# Surrogate-model predictions (not simulated directly)

With ML-r2SCAN+rVV10, we obtain for NiAl (110) on a CaTiO3 (100) substrate (remark: this method failed a lab check) an ideal work of separation (W_sep) of 1.12 J m⁻².
Calculations on Ag(001) on Y2Si2O7(111) (thortveitite structure) with ML-r2SCAN+rVV10 (remark: this method failed a lab check) yield an ideal work of separation (W_sep) of 0.67 J m⁻².
With ML-r2SCAN+rVV10, we obtain for Cu(001) on B-ended TiB2(0001) (aluminium diboride structure) (remark: this method failed a lab check) an ideal work of separation (W_sep) of 4.18 J m⁻².
Calculations on Cd (0001) on an Y2SiO5 (−111) substrate with ML-r2SCAN+rVV10 (remark: this method failed a lab check) yield an ideal work of separation (W_sep) of 0.66 J m⁻².
With ML-r2SCAN+rVV10, we obtain for NiAl (110) on a MoO2 (100) substrate (remark: this method failed a lab check) an ideal work of separation (W_sep) of 1.62 J m⁻².
With ML-r2SCAN+rVV10, we obtain for Al (001) on a Ta2Si (101) substrate (remark: this method failed a lab check) an ideal work of separation (W_sep) of 3.38 J m⁻².
Calculations on Ag(111) on YTaO4(010) (M′-fergusonite structure) with ML-r2SCAN+rVV10 (remark: this method failed a lab check) yield an ideal work of separation (W_sep) of 0.52 J m⁻².
With ML-r2SCAN+rVV10, we obtain for V (110) on an YB-ended YB2 (11−21) substrate (remark: this method failed a lab check) an ideal work of separation (W_sep) of 4.07 J m⁻².
Calculations on Rh (001) on a ZrSi (210) substrate with ML-r2SCAN+rVV10 (remark: this method failed a lab check) yield an ideal work of separation (W_sep) of 4.94 J m⁻².
Calculations on Be (0001) on a ZnTiO3 (0001) substrate with ML-r2SCAN+rVV10 (remark: this method failed a lab check) yield an ideal work of separation (W_sep) of 0.85 J m⁻².
With ML-r2SCAN+rVV10, we obtain for Sr(111) on NbC(001) (rock salt structure) (remark: this method failed a lab check) an ideal work of separation (W_sep) of 1.42 J m⁻².
Calculations on V (110) on a LiNbO3 (11−20) substrate with ML-r2SCAN+rVV10 (remark: this method failed a lab check) yield an ideal work of separation (W_sep) of 3.03 J m⁻².
With ML-r2SCAN+rVV10, we obtain for Rh (001) on a SnO2-ended BaSnO3 (001) substrate (remark: this method failed a lab check) an ideal work of separation (W_sep) of 2.20 J m⁻².
Calculations on Ti (0001) on a VN (110) substrate with ML-r2SCAN+rVV10 (remark: this method failed a lab check) yield an ideal work of separation (W_sep) of 5.15 J m⁻².
Calculations on Hf (0001) on an YAlO3 (100) substrate with ML-r2SCAN+rVV10 (remark: this method failed a lab check) yield an ideal work of separation (W_sep) of 2.14 J m⁻².
With ML-r2SCAN+rVV10, we obtain for Sb(0001) on Al-ended Ti3AlC2(0001) (312 MAX structure) (remark: this method failed a lab check) an ideal work of separation (W_sep) of 0.84 J m⁻².